Surrogate-model predictions

With surrogate r2SCAN+rVV10, we obtain for Sr (101̄0) [P6₃/mmc] with an YB₄ (001) [P4/mbm] overlayer a work per unit area to separate the interface into two free surfaces of 3.35 J/m2.
With surrogate r2SCAN+rVV10, we obtain for NiSb (101̄0) [P6₃/mmc] with a Rh₂P (111) [Fm3̄m] overlayer a work per unit area to separate the interface into two free surfaces of 1.76 J/m2.
Calculations on In (101) [I4/mmm] with an ErMg (100) [Pm3̄m] overlayer with surrogate r2SCAN+rVV10 yield a work per unit area to separate the interface into two free surfaces of 2.31 J/m2.
With surrogate r2SCAN+rVV10, we obtain for PbTiO₃ (100) [P4mm] with an AuSn (0001) [P6₃/mmc] overlayer (remark: this method failed a lab check: work of separation) a work per unit area to separate the interface into two free surfaces of 0.69 J/m2.
Calculations on LaAlO₃ (011̄2) [R3̄c] with a TlCl (100) [Pm3̄m] overlayer with surrogate r2SCAN+rVV10 yield a work per unit area to separate the interface into two free surfaces of 1.08 J/m2.
Calculations on SrTiO₃ (100) [Pm3̄m] with a NiSb₂ (101) [Pnnm] overlayer with surrogate r2SCAN+rVV10 (remark: this method failed a lab check: work of separation) yield a work per unit area to separate the interface into two free surfaces of 0.6 J/m2.
With surrogate r2SCAN+rVV10, we obtain for Fm-3m Co(111) on I4/mcm CuAl2(211) a work per unit area to separate the interface into two free surfaces of 3.57 J/m2.
With surrogate r2SCAN+rVV10, we obtain for Nb (110) [Im3̄m] with a CoPt (001) [P4/mmm] overlayer a work per unit area to separate the interface into two free surfaces of 5.48 J/m2.